Estimates, from a fitted model

For each compound: ML-estimated band gap [eV]; ML-estimated bulk modulus [GPa]; ML-estimated Young's modulus [GPa]; ML-estimated Debye temperature [K]
La2FePO6 1.83 134 136 410
ZrHg3O2Cl6 3.31 24.5 25.3 140
GeS6Se2 2.36 11.6 20.8 180
Au5Se8Tl 0.73 37.0 38.6 150
H4KO6RbW 4.77 23.2 27.1 230
Fe2.58Ga0.161Al0.069O4 2.23 199 193 560
GaN2Na3 1.73 59 85 430
AgAs0.4Sb0.6S2 1.86 28.1 30.3 180